Values estimated by a neural network (not first-principles results):

We ran ML-DFT-r2SCAN on Ba<sub>3</sub>Co<sub>4</sub>In<sub>4</sub> [I-43m] and found that its absorption of a small sphere in water (400 to 700 nm) is 19.5 μm²/μm³.